These calculated values have been blurred a little, so none is exact

When the Na_Mg-Li_Mg associate in MgO [Fm-3m] is calculated with approximate HSE06, the association energy for Li_Mg⁰ + Na_Mg⁰ → (Li_Mg-Na_Mg)⁰ (> 0 is attractive) is 0.64 eV.

We ran approximate HSE06 on the F_i-P_Si associate in 4H-SiC and found that its association energy for P_Si⁺ + F_i⁺ → (P_Si-F_i)²⁺ (> 0 is attractive) is -0.14 eV.

We ran approximate HSE06 on the Ti_Si-B_Si associate in beta-Si3N4 [P63/m] and found that its association energy for B_Si⁻ + Ti_Si⁰ → (B_Si-Ti_Si)⁻ (> 0 is attractive) is 0.07 eV.

We ran approximate HSE06 on the N_O-Lu_Hf associate in monoclinic HfO2 and found that its association energy for neutral pair from neutral constituents (> 0 is attractive) is 2 eV.

We ran approximate HSE06 on the H_i-W_In associate in bixbyite In2O3 [Ia-3] and found that its association energy for neutral pair from neutral constituents (> 0 is attractive) is 0.02 eV.

We ran approximate HSE06 on Bi on Ge's site next to C on Ge's site in diamond-cubic Ge [Fd-3m] and found that its association energy for EF at the VBM (> 0 is attractive) is -0.06 eV.

When the V_Y-N_O associate in cubic Y2O3 is calculated with approximate HSE06, the association energy for N_O⁴⁺ + V_Y⁰ → (N_O-V_Y)⁴⁺ (> 0 is attractive) is 5.52 eV.

We ran approximate HSE06 on the Ga_Hf-Al_Hf associate in ordered Hf0.5Zr0.5O2 [Pc] (ordered alloy) and found that its association energy for Al_Hf⁻ + Ga_Hf⁻ → (Al_Hf-Ga_Hf)²⁻ (> 0 is attractive) is 0.6 eV.